Crystal & Functional & Remark & Ideal work of separation (W$_{sep}$) [J/m^2] \\
\hline
tetragonal titanium trialuminide (001)/cubic Na$_{3}$OCl(100) & ML-r2SCAN+rVV10 & this method failed a lab check & 1.77 \\
cubic praseodymium dihydride (110)/cubic FeCo(110), fit 2 & ML-r2SCAN+rVV10 & this method failed a lab check & 2.15 \\
P4/nmm Bi2OS2(001) on Pnnm RuSb2(110) & ML-r2SCAN+rVV10 & this method failed a lab check & 0.49 \\
cubic erbium arsenide (100)/monoclinic zirconium molybdate (001) & ML-r2SCAN+rVV10 & this method failed a lab check & 1.00 \\
cubic platinum(100)/orthorhombic Mg$_{2}$PN$_{3}$(100) & ML-r2SCAN+rVV10 & this method failed a lab check & 2.06 \\
cubic niobium nitride (100)/orthorhombic barium titanate (100), fit 2 & ML-r2SCAN+rVV10 & this method failed a lab check & 1.81 \\
P63/mmc Zr(10-10) on P63/mmc K3Sb(0001) & ML-r2SCAN+rVV10 & this method failed a lab check & 0.85 \\
R-3c GaF3(01-12) on P-3m1 MgO2H2(0001) & ML-r2SCAN+rVV10 & this method failed a lab check & 0.18 \\
cubic tantalum nitride (100)/cubic titanium cobalt antimonide (110) & ML-r2SCAN+rVV10 & this method failed a lab check & 2.45 \\
cubic scandium trialuminide (111)/orthorhombic molybdenum diphosphide (010) & ML-r2SCAN+rVV10 & this method failed a lab check & 1.92 \\
orthorhombic zirconium disilicide (001)/orthorhombic yttrium orthoaluminate (001) & ML-r2SCAN+rVV10 & this method failed a lab check & 1.49 \\
hexagonal AuSn(10$\bar{1}$0)/cubic cobalt disilicide (111) & ML-r2SCAN+rVV10 & this method failed a lab check & 1.71 \\
hexagonal Ru$_{7}$B$_{3}$(0001)/orthorhombic molybdenum digermanide (100) & ML-r2SCAN+rVV10 & this method failed a lab check & 4.36 \\
Fm-3m Pt(110) on Cmcm InVO4(112) & ML-r2SCAN+rVV10 & this method failed a lab check & 1.35 \\
tetragonal trinickel phosphide (110)/tetragonal ditantalum boride (101), fit 2 & ML-r2SCAN+rVV10 & this method failed a lab check & 4.28 \\
Fd-3m LuIr2(111) on Fd-3m Si(100), fit 3 & ML-r2SCAN+rVV10 & this method failed a lab check & 4.21 \\
cubic indium arsenide (111)A/tetragonal zinc silicon arsenide (110) & ML-r2SCAN+rVV10 & this method failed a lab check & 0.82 \\
cubic tantalum nitride (100)/orthorhombic Cu$_{2}$MgSiSe$_{4}$(110) & ML-r2SCAN+rVV10 & this method failed a lab check & 0.90 \\
titanium dioxide (100) [P4$_{2}$/mnm]/cubic lead selenide (110) & ML-r2SCAN+rVV10 & this method failed a lab check & 0.34 \\
cubic potassium nickel trifluoride (110)/monoclinic arsenic telluride (100) & ML-r2SCAN+rVV10 & this method failed a lab check & 0.27 \\
cubic radium(110)/rhombohedral copper gallium oxide (01$\bar{1}$2) & ML-r2SCAN+rVV10 & this method failed a lab check & 1.08 \\
hexagonal vanadium aluminum carbide (10$\bar{1}$0)/cubic barium stannate (110), fit 2 & ML-r2SCAN+rVV10 & this method failed a lab check & 1.84 \\
hexagonal palladium silicide (10$\bar{1}$0)/hexagonal zinc oxide (10$\bar{1}$0) & ML-r2SCAN+rVV10 & this method failed a lab check & 1.94 \\
R3m NiS(11-20) on I41/amd TbAsO4(100) & ML-r2SCAN+rVV10 & this method failed a lab check & 0.54 \\